Every entry in this file is a machine-learned estimate of what the listed functional would return, not a calculated or measured result. Some random noise has been added.

With exchange and correlation described by ML-predicted r2SCAN+rVV10, the relaxed separation energy per unit area for an interface holding an amount of O equivalent to 1/2 ML between Ru(0001) and B-ended ZrB2(0001) (aluminium diboride structure) (remark: this method has passed no lab check, and failed one on pairs that react) is 1.1 J/m².
Using ML-predicted HSE06, we find that the pair binding energy (neutral charge states, negative if unbound) for the O monovacancy in monoclinic HfO2 after capturing an extra B atom between lattice sites is 1.46 eV.
For the Cd(0001)/HfO2(001) (baddeleyite structure) boundary decorated with H at 5.7 atoms per nm² (remark: this method failed a lab check: a work of adhesion's change between two substrates), the ML-predicted r2SCAN+rVV10 work of adhesion (energy per area to part the interface into relaxed surfaces, leaving the impurity where the energy is lower) is 0.4 J/m².
[ML-predicted r2SCAN] The bulk-to-interface segregation energy for interstitial B where ErAs meets Si(001) (remark: an idealized interface) is about -2.67 eV.
The ML-predicted HSE06 number for the binding energy (cost of moving the two defects far apart, all species neutral) of a complex of interstitial Li and the Cr interstitial at nearest-neighbour separation in ZrO2 is 0.49 eV.
At the ML-predicted HSE06 level, the incremental interstitial binding energy for the Na_i defect bound to a vacancy decorated with two Te on adjacent substitutional sites in silicon (remark: all defects neutral) is about 1.81 eV.
ML-predicted HSE06 predicts the binding energy (drop in energy from two distant neutral defects to one neutral pair) for the Ba-on-C substitution as a nearest neighbour of Pd at a site normally held by C in diamond to be about 1.17 eV.
The entry for the nearest-neighbour configuration of interstitial C and one Ti atom in an interstitial position in HfSiO4 records the ML-predicted HSE06 binding energy (cost of moving the two defects far apart, all species neutral) as 5.06 eV.
[ML-predicted HSE06] The pair binding energy (neutral charge states, negative if unbound) for P occupying one N site with a single Cd atom replacing Al as its nearest neighbour in wurtzite AlN is about 1.0 eV.
The neutral-pair binding energy (positive when the pair is more stable than its separate neutral parts) obtained with ML-predicted HSE06 for a complex of the B monovacancy and Sr on the B sublattice at nearest-neighbour separation in BN (P63/mmc) is 3.4 eV.
Next is one P atom in place of a host Si atom paired with the Cr interstitial at nearest-neighbour distance in Si (remark: all defects neutral), where ML-predicted HSE06 puts the binding energy at 0.21 eV.
For the RuAl(110)/Re-ended ReB2(0001) (rhenium diboride structure) boundary decorated with C impurities at 1.2e15 cm⁻² (remark: this method has passed no lab check, and failed one on pairs that react), ML-predicted r2SCAN+rVV10 gives the relaxed adhesion energy (work per area to split the interface, minimized over which surface keeps the impurity) as about 4.0 J/m².
Entry for the 1NN complex of W at a site normally held by Si with a single In atom replacing Si in SiGe: ML-predicted HSE06 pair stabilization energy (energy saved by combining two neutral defects into a neutral complex) = about 0.24 eV.
As for the interface between Ru(0001) and γ-LiAlO2-type LiAlO2(100) containing 9.4 B atoms per square nanometre (remark: this method failed a lab check: a work of adhesion's change between two substrates), the work of adhesion (energy per area to part the interface into relaxed surfaces, leaving the impurity where the energy is lower) with ML-predicted r2SCAN+rVV10 comes out at 1.18 J/m2.
The ML-predicted r2SCAN data give the interface segregation energy (referenced to the dopant inside the semiconductor, negative if the best interface site attracts it) for an extra Cu atom between lattice sites at the interface of SiGe(001) with an overlayer of amorphous Nb0.9Ti0.1O2.45 (remark: an idealized interface; a learned potential made the glass) as about -0.1 eV.
The table lists the ML-predicted r2SCAN energy of segregation (dopant at the optimal interface site minus dopant in the semiconductor) for N occupying one Ge site at the junction of V3Pt and Ge(110) (remark: an idealized interface) as about -2.53 eV.
